# Machine-learning estimates (not simulated directly)

[ML-r2SCAN+rVV10] C13H11NbO2 (Pnma): average electron effective mass = 5.6 m0
[ML-r2SCAN] Co3RhAs4(012) slab (Pm, No. 6): electron work function = 4.95 eV
[ML-r2SCAN+rVV10] 2L-LiClO2 (remark: this method failed a lab check): work of separation = 0.285 J/m^2
[ML-r2SCAN] AcYBeSi3O10 (Cc), at 300 K: isotopically pure lattice thermal conductivity = 2.71 W/(m K)
[ML-r2SCAN+rVV10] TmMg(100)/BaPd(010) interface (remark: this method failed a lab check): work of separation = 1.21 J/m^2
[ML-r2SCAN+rVV10 with HSE06 band edges] film of LaSF(101) on CrN(100): valence-band offset (LaSF minus CrN) = -1.38 eV
[ML-r2SCAN] K2RhO3 (Immm, No. 71): K0 = 62 GPa
[ML-r2SCAN] Li2AlF5 (Cmcm): ion-clamped dielectric constant (r²SCAN) = 1.90